Properties predicted by machine learning for known or invented materials.

SrScGaSiO6 in P-4 | ML-DD-r2SCANH with spin-orbit coupling | predicted E_g: 7.53 eV